{"formula": "Zr₅SbAs₂", "sg": "I4/mcm, #140", "xc": "ML-r²SCAN", "free-carrier plasma frequency [eV]": 2.47}
{"formula": "cobalt rhodium germanide (Co₂RhGe)", "sg": "Fm-3m, #225", "case": "(100)-oriented surface", "xc": "ML-r²SCAN", "workfunction [eV]": 4.50}
{"formula": "non-crystalline HfCaOx (Hf:Ca = 65:35)", "xc": "ML-r²SCAN+rVV10", "remark": "a learned potential made the glass", "formation energy E_f [eV atom⁻¹]": -3.62}
{"formula": "strontium nickel manganese oxide (Sr₃NiMnO₆)", "sg": "P2₁/c, #14", "xc": "ML-r²SCAN+U and HSE06", "ε(0)": 13.5}
{"formula": "Ag2Hg3Ga2S2Cl6", "sg": "P-1", "xc": "ML-HSEsol", "remark": "without LO-TO splitting", "maximum zone-center phonon frequency (no LO-TO splitting) [cm^-1]": 408}
{"formula": "niobium gold selenide (Nb₄AuSe₈)", "sg": "P6₃/mmc, #194", "case": "neutral selenium vacancy, selenium chemical potential at its upper limit", "xc": "ML-r²SCAN", "energy of formation [eV]": 2.54}
{"formula": "calcium molybdenum oxide", "sg": "P2/c, #13", "xc": "ML-r²SCAN", "ε_∞ (r2SCAN)": 4.21}
{"formula": "yttrium manganese telluride (Y₂MnTe₇)", "sg": "Cmcm, #63", "xc": "ML-r²SCAN+rVV10", "estimated VBM–CBM gap [eV]": 0.00}
{"formula": "BaIrIn6", "sg": "Immm", "case": "(101) surface", "xc": "ML-r²SCAN", "workfunction [eV]": 3.22}
{"formula": "amorphous Ta63Ti21Bi16 oxide", "xc": "ML-r²SCAN+rVV10", "remark": "a learned potential made the glass", "formation energy E_f [eV atom⁻¹]": -2.89}
{"formula": "copper indium telluride (Cu₃InTe₄)", "sg": "P31m, #157", "xc": "ML-rev-vdW-DF2", "formation energy per atom [eV atom⁻¹]": -0.08}
{"formula": "intermetallic Y₂MnFe₂", "sg": "Pmmn, #59", "xc": "ML-r²SCAN", "room-temperature resistivity [μΩ cm]": 102}
{"formula": "NbGa₃/GaSb(110)", "xc": "ML-r²SCAN with HSE06 band edges", "remark": "this method failed a lab check", "Schottky barrier to the conduction band [eV]": 0.39}
{"formula": "platinum", "sg": "R-3m, #166", "case": "dilute In impurity", "xc": "ML-r²SCAN+rVV10", "E_sol relative to the pure solute element [eV]": -1.46}
{"formula": "interface of Ge with AlP (substrate: GaAs(110))", "xc": "ML-HSE06 + SOC", "remark": "this method failed a lab check", "E_v(Ge) - E_v(AlP) [eV]": 1.60}
{"formula": "CoAl(110)/rock salt-structured MgO(001) interface", "xc": "ML-r²SCAN+rVV10 with HSE06 band edges", "Schottky barrier to the conduction band [eV]": 3.88}
{"formula": "Ca₂Zr₅Ni₁₀Bi₃P₅", "sg": "P2₁/m, #11", "xc": "ML-r²SCAN", "modulus of elasticity in shear [GPa]": 58}
{"formula": "Cd(0001) on SrHfO3(001) (orthorhombic perovskite structure)", "xc": "ML-r²SCAN+rVV10", "remark": "this method failed a lab check", "ideal work of separation [J/m2]": 0.68}
{"formula": "Zr₅Pb₃/GaSb(110)", "xc": "ML-r²SCAN", "interfacial energy per unit area (γ_int) [J/m2]": -0.10}
{"formula": "Bi(SO₄)F", "sg": "Pnma, #62", "xc": "ML-r²SCAN", "remark": "without LO-TO splitting", "maximum zone-center phonon frequency (no LO-TO splitting) [cm^-1]": 1213}
{"formula": "Fe₄B₂O₉", "sg": "Fmm2, #42", "xc": "ML-r²SCAN+rVV10", "estimated VBM–CBM gap [eV]": 1.37}
{"formula": "potassium uranium bromide (KUBr₆)", "sg": "C2, #5", "xc": "ML-r²SCAN+U", "estimated VBM–CBM gap [eV]": 1.91}
{"formula": "cesium chromium hydride (Cs₂CrH₅)", "sg": "P4/mmm, #123", "case": "(114)-oriented surface", "xc": "ML-r²SCAN", "surface formation energy [J/m2]": 0.23}
{"formula": "InZrSeS", "sg": "R3m", "case": "Se and In on each other's sites, charge: 0", "xc": "ML-r²SCAN", "antisite pair formation energy (nearby sites) [eV]": 2.08}